# Values estimated by a neural network for materials that may not exist (not first-principles results)

Task: estimate the ML model of a learned potential result for amorphous Sb20Ge9Se54S17.
Answer: volumetric mass density 4.40 g/cm³

Q: What does an ML model of a learned potential give for non-crystalline silicon magnesium aluminum oxide (Si0.41Mg0.37Al0.22O1.52)?
A: The volumetric mass density is 2.62 g/cm³.

Task: estimate the ML model of a learned potential result for non-crystalline Se-Si-Sb (8 at.% Si and 6 at.% Sb, balance Se).
Answer: volumetric mass density 4.04 g/cm³

Q: What does an ML model of a learned potential give for non-crystalline Se-S (45 at.% S, balance Se)?
A: The volumetric mass density is 3.19 g/cm³.

Task: estimate the ML model of a learned potential result for amorphous Si88Be12 oxynitride with 32% N.
Answer: volumetric mass density 2.58 g/cm³

Task: estimate the ML model of a learned potential result for non-crystalline Al26Si13.4O50.3N10.3.
Answer: volumetric mass density 2.79 g/cm³

Q: What does an ML model of a learned potential give for amorphous Ta56Si24Y12Ti8 oxide?
A: The volumetric mass density is 5.43 g/cm³.

Q: What does an ML model of a learned potential give for non-crystalline Si25.5Y10.9O55.9N7.6?
A: The volumetric mass density is 3.27 g/cm³.

Q: What does an ML model of a learned potential give for non-crystalline Se-As-Ga-S-Ge (18 at.% As, 11 at.% Ga, 9 at.% S and 6 at.% Ge, balance Se)?
A: The volumetric mass density is 4.16 g/cm³.

Task: estimate the ML model of a learned potential result for non-crystalline Ti-doped SiO2 (12 cation % Ti).
Answer: volumetric mass density 2.24 g/cm³

Task: estimate the ML model of a learned potential result for non-crystalline aluminum scandium silicon oxide (Al0.51Sc0.4Si0.09O1.545).
Answer: volumetric mass density 3.25 g/cm³

Task: estimate the ML model of a learned potential result for non-crystalline Ge19.8Ba14.4Al7O47N11.7.
Answer: volumetric mass density 4.26 g/cm³